# Estimates from a network trained on simulations for real and hypothetical materials (not calculations)

Q: What does ML-r2SCAN+rVV10 shifted to the HSE06 gap give for C7H9Cl2GaBr [I-4m2, tetragonal]?
A: The refractive index n (λ → ∞) is 1.71.

Q: What does ML-r2SCAN+rVV10 shifted to the HSE06 gap give for MgCaZnSb2 [Cmc21]?
A: The refractive index n (λ → ∞) is 3.45.

Q: What does ML-r2SCAN shifted to the HSE06 gap give for Bi3SbSe4O14 [P-1, triclinic]?
A: The refractive index n (λ → ∞) is 2.11.

Q: What does ML-r2SCAN shifted to the HSE06 gap + spin-orbit coupling give for yttrium gold oxide (YAuO2) [C2/m, monoclinic]?
A: The refractive index n (λ → ∞) is 2.28.

Task: estimate the ML-r2SCAN shifted to the HSE06 gap result for sodium europium oxide (NaEuO2) [P63/mmc, hexagonal].
Answer: refractive index n (λ → ∞) 1.83

Task: estimate the ML-r2SCAN shifted to the HSE06 gap result for RbNi2F5 [Imma].
Answer: refractive index n (λ → ∞) 1.512

Task: estimate the ML-r2SCAN shifted to the HSE06 gap result for strontium lanthanum oxide (SrLa2O4) [C2/c, monoclinic].
Answer: refractive index n (λ → ∞) 1.93

Q: What does ML-r2SCAN shifted to the HSE06 gap give for potassium tantalum oxide (KTa13O33) [C2/m, monoclinic]?
A: The refractive index n (λ → ∞) is 2.03.

Q: What does ML-r2SCAN+U shifted to the HSE06 gap give for Tl2CoBr2F2 [C2/m, monoclinic]?
A: The refractive index n (λ → ∞) is 2.04.

Q: What does ML-r2SCAN+U shifted to the HSE06 gap give for cesium tin iron fluoride (CsSnFeF6) [P1, triclinic]?
A: The refractive index n (λ → ∞) is 1.62.

Q: What does ML-r2SCAN+rVV10 shifted to the HSE06 gap give for potassium rubidium sodium oxide (KRb2NaO2) [Pnnm, orthorhombic]?
A: The refractive index n (λ → ∞) is 1.76.

Task: estimate the ML-r2SCAN shifted to the HSE06 gap result for Ba2SrMoN4 [Pmmn].
Answer: refractive index n (λ → ∞) 2.35

Task: estimate the ML-r2SCAN shifted to the HSE06 gap + spin-orbit coupling result for CuAl2SiBS7 [P31, trigonal].
Answer: refractive index n (λ → ∞) 2.31

Task: estimate the ML-r2SCAN shifted to the HSE06 gap result for Ra2GeO4 [I4/mmm, tetragonal].
Answer: refractive index n (λ → ∞) 2.02

Task: estimate the ML-r2SCAN+rVV10 shifted to the HSE06 gap result for sodium potassium chloride (NaK4Cl5) [C2/m, monoclinic].
Answer: refractive index n (λ → ∞) 1.549

Q: What does ML-r2SCAN+rVV10 shifted to the HSE06 gap give for RbSCN [Pnma, orthorhombic]?
A: The refractive index n (λ → ∞) is 1.73.